Compound	Method	Remark	Result
junction between Al0.6875Ga0.3125As0.3125Sb0.6875 and AlSb on InP(110)	ML-HSE06 + SOC	this method failed a lab check	conduction-band offset (AlSb minus Al0.6875Ga0.3125As0.3125Sb0.6875) -0.2 eV
junction between InGaP (In fraction 0.5) and Si on AlP(001)	ML-HSE06 + SOC	this method failed a lab check	conduction-band offset (Si minus In0.5Ga0.5P) -0.5 eV
junction between In0.75Ga0.25As0.8125Sb0.1875 and In0.6875Al0.3125As0.9375Sb0.0625 on InP(001)	ML-HSE06 + SOC	this method failed a lab check	conduction-band offset (In0.6875Al0.3125As0.9375Sb0.0625 minus In0.75Ga0.25As0.8125Sb0.1875) 0.3 eV
junction between GaAsSb (Sb fraction 0.6875) and AlGaSb (Al fraction 0.5625) on InP(001)	ML-HSE06 + SOC	this method failed a lab check	conduction-band offset (Al0.5625Ga0.4375Sb minus GaAs0.3125Sb0.6875) 0.3 eV
In0.125Al0.375Ga0.5N/In0.1875Al0.5625Ga0.25N on GaN(10−10)	ML-HSE06 + SOC	this method failed a lab check	conduction-band offset (In0.1875Al0.5625Ga0.25N minus In0.125Al0.375Ga0.5N) 0.0 eV
InP/Hg0.0625Cd0.9375S on GaAs(001)	ML-HSE06 + SOC	this method failed a lab check	conduction-band offset (Hg0.0625Cd0.9375S minus InP) -0.4 eV
junction between InAlAs (In fraction 0.5625) and InAlAs (In fraction 0.8125) on InAs(001)	ML-HSE06 + SOC	this method failed a lab check	conduction-band offset (In0.8125Al0.1875As minus In0.5625Al0.4375As) -0.3 eV
junction between Al0.9375Ga0.0625As0.9375P0.0625 and AlAsP (P fraction 0.4375) on GaAs(001)	ML-HSE06 + SOC	this method failed a lab check	conduction-band offset (AlAs0.5625P0.4375 minus Al0.9375Ga0.0625As0.9375P0.0625) -0.2 eV
junction between AlP and SiGe (Ge fraction 0.71875) on Ge(001)	ML-HSE06 + SOC	this method failed a lab check	conduction-band offset (Si0.28125Ge0.71875 minus AlP) 0.4 eV
junction between In0.25Ga0.75As0.0625Sb0.9375 and CdSSe (Se fraction 0.8125) on InP(001)	ML-HSE06 + SOC	this method failed a lab check	conduction-band offset (CdS0.1875Se0.8125 minus In0.25Ga0.75As0.0625Sb0.9375) -0.7 eV
junction between GaAsP (P fraction 0.1875) and In0.375Ga0.625As0.125P0.875 on GaAs(001)	ML-HSE06 + SOC	this method failed a lab check	conduction-band offset (In0.375Ga0.625As0.125P0.875 minus GaAs0.8125P0.1875) 0.1 eV
junction between InGaP (In fraction 0.625) and AlGaAs (Al fraction 0.375) on ZnS0.3125Se0.6875(001)	ML-HSE06 + SOC	this method failed a lab check	conduction-band offset (Al0.375Ga0.625As minus In0.625Ga0.375P) 0.3 eV
junction between HgZnSe (Hg fraction 0.5) and HgCdS (Hg fraction 0.1875) on InP(110)	ML-HSE06 + SOC	this method failed a lab check	conduction-band offset (Hg0.1875Cd0.8125S minus Hg0.5Zn0.5Se) 0.2 eV
junction between InAlAs (In fraction 0.3125) and SiGe (Ge fraction 0.03125) on Ge(001)	ML-HSE06 + SOC	this method failed a lab check	conduction-band offset (Si0.96875Ge0.03125 minus In0.3125Al0.6875As) -0.8 eV
junction between InP and In0.375Al0.625As0.875Sb0.125 on GaAs(001)	ML-HSE06 + SOC	this method failed a lab check	conduction-band offset (In0.375Al0.625As0.875Sb0.125 minus InP) 0.4 eV
junction between Ge and HgZnS (Hg fraction 0.3125) on In0.125Al0.25Ga0.625As(110)	ML-HSE06 + SOC	this method failed a lab check	conduction-band offset (Hg0.3125Zn0.6875S minus Ge) -0.3 eV